- CdGa4SnHgSeS9 (space group P-1): ML-HSE06 predicted least direct gap 2.24 eV
- orthorhombic Ga3NiCa (space group Cmcm, orthorhombic): ML-r²SCAN reflectance (650 nm) 59.8 %
- triclinic Si22H24N4O4Fe (space group P-1, triclinic): ML-r²SCAN+SOC valence spin splitting coefficient α 0.0000 eV Å
- tetragonal Pt4Ir (space group I4/m, tetragonal): ML-r²SCAN resistivity times mean free path along best axis 5.52 ×10⁻¹⁶ Ω m²
- rhombohedral GdHClBr (space group R3m, rhombohedral): ML-HSE06 predicted least direct gap with spin-orbit coupling 4.84 eV
- trigonal InNiNaF6 (space group P-31c, trigonal): ML-r²SCAN predicted least direct gap 3.80 eV
- trigonal Ni2SmBaSb2 (space group P-3m1, trigonal): ML-r²SCAN+rVV10 width of hyperbolic range 0.069 eV
- triclinic NbRb3Se4 (space group P-1, triclinic): ML-r²SCAN+rVV10 distance to the next conduction band 0.04 eV